Output of a DFT surrogate for materials that may not exist:

crystal & symmetry & theory & bulk resistivity at room temperature [μΩ-cm] \\
\hline
hexagonal LaHo3Zr16In4 & P6/mmm, No. 191 & ML-DFT (r2SCAN) & 106 \\
KInBi & P4/nmm & ML-DFT (PBEsol) & 56 \\
cubic Ca3Ir4Ge4 & I-43m, No. 217 & ML-PBEsol + SOC & 188 \\
monoclinic Sr12RhN4 & P2/m, No. 10 & ML-DFT (PBEsol) & 31.7 \\
tetragonal HfRh2Ag3 & P4/mmm, No. 123 & ML-DFT (r2SCAN) & 14.0 \\
cubic Ti6TlSb & Pm-3, No. 200 & ML-DFT (r2SCAN) & 87 \\
tetragonal NiPt & I41/amd, No. 141 & ML-DFT (PBEsol) & 6.5 \\
tetragonal Zr12Al15In2C23 & I4/mmm, No. 139 & ML-DFT (PBEsol) & 27.0 \\